A machine-learned model estimated all of the following values to approximate the stated functional; they are not calculations or measurements. Some random noise has been added.

If ML-predicted r2SCAN meta-GGA is used for manganese at an interstitial site at the Os/Ge(110) interface (remark: an idealized interface), the resulting segregation energy (minimum dopant energy over interface sites minus its energy within the semiconductor) is -2.6 eV.
The ML-predicted r2SCAN+rVV10 number for the relaxed separation energy per unit area of the Sc(0001)-on-TaN-ended ε-TaN-type TaN(0001) interface carrying 0.43 ML of oxygen (remark: this method has passed no lab check, and failed one on pairs that react) is about 5.2 J/m².
Next is a defect pair of substitutional phosphorus on the oxygen site and a vanadium interstitial in hafnon (hafnium orthosilicate), where ML-predicted HSE06 hybrid DFT puts the complex binding energy (neutral defects, positive means attraction) at about 5.6 eV.
We report the ML-predicted r2SCAN+rVV10 interfacial work of separation for Tl(0001) in contact with α-cristobalite-type SiO₂(001) across an interface containing fluorine at a dose of 8.3e14 cm^-2 (remark: this method failed a lab check: a work of adhesion's change between two substrates) as about 1.83 J/m².
For a system consisting of Ni(001) on RuO₂(110) with carbon impurities at 1.1e15 cm⁻² where the two meet (remark: not checked against measurements), the ML-predicted r2SCAN meta-GGA relaxed adhesion energy (work per area to split the interface, minimized over which surface keeps the impurity) is 1.3 J/m².
Evaluating the film-substrate work of separation (including relaxation, with the impurity remaining on the surface where it is more stable) for Rh(001) bonded to PdCoO₂(01-12) with magnesium at a coverage of 0.17 ML in between (remark: not checked against measurements) with ML-predicted r2SCAN meta-GGA gives 1.8 J/m².
Within ML-predicted r2SCAN meta-GGA, the interfacial work of separation (both surfaces relaxed, impurity retained by the one that binds it more strongly) for Au(111) on YVO₄(100) with 13.5 atoms of sulfur per square nanometre where the two meet (remark: not checked against measurements) comes to 0.09 J/m².
Our ML-predicted r2SCAN meta-GGA estimate of the impurity-modified work of separation for a film of Ba(110) on MoC(10-10) with boron at an areal density of 11.3 nm^-2 at the interface (remark: not checked against measurements) is 2.5 J/m².
For the E_bind (neutral pair from neutral constituents, isolated defects minus complex) for Ca on Mo's site next to interstitial H in 2H-MoS2 (P63/mmc), the ML-predicted HSE06 hybrid DFT value is about 1.45 eV.
In ML-predicted HSE06 hybrid DFT, the capture energy (drop in energy on adding one neutral interstitial to the neutral cluster) associated with a single niobium interstitial added to a vacancy whose nearest neighbours include three N in diamond cubic Si (Fd-3m) is 1.8 eV.
Next is niobium at an interstitial site at the Ba/SiGe(110) interface (remark: an idealized interface), where ML-predicted r2SCAN meta-GGA puts the bulk-to-interface segregation energy at -0.9 eV.
In the case of the molybdenum–platinum complex (Mo_Ge–Pt_Ge) in diamond-cubic germanium, the pair binding energy for neutral defects (energy cost of separating the pair) from ML-predicted HSE06 hybrid DFT is 0.6 eV.
With the ML-predicted HSE06 hybrid DFT functional, the pair binding energy (neutral defects, isolated defects minus complex) for N_{i}-C_{i} in zinc-blende Si0.5Ge0.5 (ordered alloy) works out to 1.9 eV.
Within ML-predicted r2SCAN meta-GGA, the best-site segregation energy (interface minus semiconductor interior) for the LaIr₂/Ge(001) interface with substitutional phosphorus on the Ge site (remark: an idealized interface) comes to -1.8 eV.
Within the ML-predicted HSE06 hybrid DFT approximation, the binding energy (positive if they attract) (between neutral defects) for a pair made of an oxygen interstitial and a zinc interstitial (Oᵢ–Znᵢ) in zinc-blende Si₀.₅Ge₀.₅ (F-43m, long-range-ordered alloy) takes the value 0.94 eV.
The ML-predicted HSE06 hybrid DFT data give the binding energy Eb (neutral defects, positive means attraction) for Sc on Ge's site next to interstitial Zn in zinc-blende SiGe (F-43m, an ordered alloy) as 3.40 eV.
